Surrogate-model predictions

| Formula | Symmetry | Case | Method | Remark | Result |
|---|---|---|---|---|---|
| zinc-blende GaAs | - | Ti in place of one Ga atom next to a K interstitial | ML-HSE06 | - | stabilization energy of the pair in Ti_Ga(+1) + K_i(+1) → Ti_Ga–K_i(+2) -0.2 eV |
| bixbyite In2O3 | - | Ca_In-N_O pair | surrogate HSE06 | shallow levels aren't counted | transition level for +2/+1 relative to the VBM 1.76 eV |
| silicon | - | interstitial Co next to interstitial Co | ML-predicted HSE06 | shallow levels aren't counted | transition level above valence band (+2/+1) 0.64 eV |
| SiGe | - | Mg in interstitial configuration in charge state 0, ordered zinc-blende | ML-estimated r2SCAN | - | long-range migration barrier 1.35 eV |
| monoclinic HfO2 | P21/c | first-neighbour pair formed by an interstitial Cr atom and substitutional Sc on the Hf site | ML-estimated HSE06 | - | binding energy evaluated at the conduction band's bottom -0.2 eV |
| anatase O2Ti | - | interstitial vanadium atom complexed with Cl on the O site | surrogate hybrid DFT (HSE06) | shallow levels aren't counted | transition level (+4/+3) above E_v 2.54 eV |
| LaAlO3 | R-3c | Mo_int(+2), rhombohedral | ML-predicted r2SCAN | - | migration barrier 1.61 eV |
| In0.5Ga0.5As, with In and Ga in alternate (001) planes (the real alloy is mostly random) | - | Ca_Ga-In_As pair | surrogate HSE06 | - | binding energy with pair and constituents neutral 0.71 eV |
| β-Si3N4 | - | +2 state of interstitial Zn atoms | estimated HSE06 | - | hopping barrier for long-range diffusion 0.07 eV |
| bixbyite Y2O3 | - | first-neighbour pair formed by an extra Cl atom between lattice sites and Ga substituting for O | estimated HSE06 | - | complex binding energy for total charge +2 2.05 eV |
| crystalline InGaZnO4, with Ga and Zn ordered in rows | - | Hf at a site normally held by In immediately neighbouring Te substituting for O | ML-HSE06 | shallow levels aren't counted | +3/+1 charge-state transition energy above the VBM 0.9 eV |
| bulk hexagonal BN | - | vacancy of N next to interstitial Cr | surrogate HSE06 | - | binding energy (positive if they attract) (v_N(-1) + Cr_i(0) → v_N–Cr_i(-1)) 3.73 eV |
| α-quartz SiO2 | - | complex of Sc in place of one Si atom and a Zr_Si substitution | ML-estimated HSE06 | - | neutral binding energy 0.32 eV |
| TaC | #225 | diffusion of Ta-site vanadium via Ta vacancies, rock-salt | ML-r2SCAN | - | migration barrier 4.61 eV |
| quartz-type GeO2 | - | nearest-neighbor pair of a vacancy on the oxygen site and lutetium on the germanium site | ML-HSE06 | shallow levels aren't counted | transition level for +1/-1 relative to the VBM 3.69 eV |
| ZnTe | F-43m | interstitially diffusing Co in the 0 charge state, zinc-blende | ML-r2SCAN | - | migration barrier 0.34 eV |